Estimated by a model fitted to DFT

P63/mmc Tl(10-10) on P63mc GaN(11-20) / surrogate r²SCAN+rVV10 (remark: this method failed a lab check: work of separation) / ideal work of separation: 0.91 J m⁻²
NbRh₃ (100)/HfB₁₂ (111) interface / surrogate r²SCAN+rVV10 / ideal work of separation: 5.68 J m⁻²